Machine-learning estimates, not calculations

Crystal, Functional, Remark, Work of separation [J/m²]
V₃B₂(100) grown on CaPtO₃(010), ML-estimated r2SCAN+rVV10, this method failed a lab check: work of separation, 5.95
Mg(0001) grown on NaMgF₃(010), ML-estimated r2SCAN+rVV10, this method failed a lab check: work of separation, 0.39
SrHg(111) grown on ScPt(111), ML-estimated r2SCAN+rVV10, -, 2.04
PrH₂(110) grown on Dy₂O₃(110), ML-estimated r2SCAN+rVV10, this method failed a lab check: work of separation, 1.85
Ta₂O₅(100) grown on ScPO₄(110), ML-estimated r2SCAN+rVV10, -, 1.07
P6/mmm LaZn5(0001) on Pm-3m TbMg(111), ML-estimated r2SCAN+rVV10, -, 2.63
LaCuO₃(112̄0) grown on InGaSb₂(100) [zincblende (110)], ML-estimated r2SCAN+rVV10, this method failed a lab check: work of separation, 1.63
AlF₃(011̄2) grown on B(011̄2), ML-estimated r2SCAN+rVV10, -, 1.91
ScPt₃(100) grown on NaI(100), ML-estimated r2SCAN+rVV10, this method failed a lab check: work of separation, 0.81
W(110) on polar orthorhombic hafnia-type HfO₂(100), ML-estimated r2SCAN+rVV10, this method failed a lab check: a work of adhesion's change between two substrates, 2.15
LaS(100) grown on LiTl(110), ML-estimated r2SCAN+rVV10, -, 0.89
PtGe(001) grown on SrTiN₂(001), ML-estimated r2SCAN+rVV10, this method failed a lab check: work of separation, 1.42
Mg(0001) grown on NdScO₃(001), ML-estimated r2SCAN+rVV10, this method failed a lab check: work of separation, 1.06
SrTiN₂(001) grown on TlCl(100), ML-estimated r2SCAN+rVV10, -, 0.47
Pd(001) on Re-ended ReB2(0001) (rhenium diboride structure), ML-estimated r2SCAN+rVV10, "this method has passed no lab check, and failed one on pairs that react", 4.56
Mn₂Au(110) grown on CuAl₂(110), ML-estimated r2SCAN+rVV10, -, 2.88